# Neural-network predictions for real and hypothetical materials

formula & space group & theory & result \\
\hline
orthorhombic Au$_5$TiZn$_4$ & Pmmm, no. 47 & ML-r2SCAN & reflectance (dip in reflectance) 59.1 % \\
tetragonal Au$_2$Pd$_3$Pr$_3$Sn$_7$Y$_4$ & P4/mmm, no. 123 & ML-r2SCAN & interband ε2 (0.5 eV) 41.6 \\